Machine-learning estimates, not calculations

At the ML-r2SCAN+rVV10 level, a ThNi2(10-10) [P6/mmm]/Cu2ZnSiS4(010) [Pmn21] junction (remark: this method failed a lab check: work of separation) shows a work of separation per unit area of 1.6 J m-2.
According to ML-r2SCAN+rVV10, a La2O2S(0001) [P-3m1]/MgO2H2(0001) [P-3m1] junction has a work of separation per unit area of 0.7 J m-2.